These calculated values have been blurred a little, so none is exact

Crystal  Symmetry  Case  Method  Remark  Result
sinoite (Si₂N₂O)  -  Vac_O center  approximate HSE  -  transition level below conduction band (-1/-2) 0.22 eV
AlAs  -  Vac_Al-Hᵢ associate  approximate HSE  v_Al–H_i can rearrange into a lower defect  transition level below conduction band (+1/0) 1.58 eV
cubic diamond (C)  -  Ge_C-Vac_C associate  approximate HSE  -  transition level below conduction band (0/-1) 3.61 eV
AlN  -  Li_Al-Si_Al associate  approximate HSE  -  transition level below conduction band (0/-1) 4.56 eV
β-Si₃N₄  -  Hf_Si-Vac_N associate  approximate HSE  -  transition level below conduction band (-2/-3) 0.15 eV
m-ZrO₂  -  Ge_Zr-Vac_O associate  approximate HSE  -  transition level below conduction band (+2/0) 2.63 eV
Si  -  As_Si-Vac_Si associate  approximate HSE  -  transition level below conduction band (+1/0) 0.78 eV
InGaZnO₄  P2/m  Hf_In-Li_Zn associate, ordered arrangement of the alloy atoms  approximate HSE  -  transition level below conduction band (+2/+1) 2.91 eV
GaN  -  Al_Ga-P_N associate  approximate HSE  -  transition level below conduction band (+1/0) 2.61 eV
monoclinic HfO₂  P2₁/c  Zr_Hf-Vac_O associate  approximate HSE  -  transition level below conduction band (0/-1) 0.42 eV